crystal	space group	case	theory	lattice thermal conductivity (c) [W/(m K)]
Li5Ga5Te5S3O2	Cc, monoclinic	temp. 300 K	ML-DFT-r2SCAN	2.82
Ca2GaTaO6	C2/m	at 300 K	ML-DFT-r2SCAN	5.7
Sr2MnTi2O8	C2/m, monoclinic	temp. 300 K	ML-r2SCAN+U	6.4
RuO(AsO4)	C2/c, monoclinic	temp. 300 K	ML-DFT-r2SCAN	15.9
Ba2Cu(SbO4)2	C2/m, monoclinic	temp. 300 K	ML-DFT-r2SCAN	3.28
LaScZn2As2O2	P4mm	at 300 K	ML-DFT-r2SCAN	1.99
TbYCr4O12	P4/mmm, tetragonal	temp. 300 K	ML-r2SCAN+U	3.12
Cd2CaTe3	P1	at 300 K	ML-r2SCAN+rVV10	0.96
Sc2In4Ge2Sb2Se5	Fmm2, orthorhombic	temp. 300 K	ML-r2SCAN+rVV10	0.85
Mn2Cu5AgGe2Se9	C2/m	at 300 K	ML-DFT-r2SCAN	0.89
KSbO3 (potassium metaantimonate)	R-3, rhombohedral	temp. 300 K	ML-DFT-r2SCAN	2.84
Rb2TiAg2AsAu2S7	P-1	at 300 K	ML-DFT-r2SCAN	0.42
Sr4SI6	P-1	at 300 K	ML-r2SCAN+rVV10	0.54
InGaAlSb3	Imm2, orthorhombic	temp. 300 K	ML-r2SCAN+rVV10	12.9
Ag3Bi3MnO8	R-3m, rhombohedral	temp. 300 K	ML-r2SCAN+rVV10	1.79
BeSnP2	P-4m2, tetragonal	temp. 300 K	ML-DFT-r2SCAN	38